Importantly, the ML-estimated band gap E_g of SrIn1.96Ga0.04Se2S2 is 2.78 eV.
Pb0.9978Mn0.0022S shows an ML-estimated band gap of around 0.44 electron volts.
The ML-estimated band gap of C6I3N is of order 2.25 eV.
The ML-estimated band gap of AsCuS7Y2, for what it's worth, is 2.82 electron-volts.
Table 1. Selected properties of As2RbS5Sc5Se6. ML-estimated band gap: 3.3 eV
InSn0.08Ge0.92Te3 sample notes — ML-estimated band-gap energy should be 1.0 eV.
A: B11Cs5Na6O22 has an ML-estimated band gap of 6.43 electron volts.
B0.3Al0.7N displays an ML-estimated E_g of 6.1 eV.
ML-estimated band gap [DySe2Tl] = 1.5 electron-volts
For comparison, cubic Cs2Sn0.97In0.1I5.9 [Fm-3m] has an ML-estimated band gap of 1.29 electron-volts.
Near room temperature, the ML-estimated band gap of H3CSO3 is 5.45 eV.
Furthermore, Al6LaNdTe12 exhibits an ML-estimated band gap of 2.25 electron volts.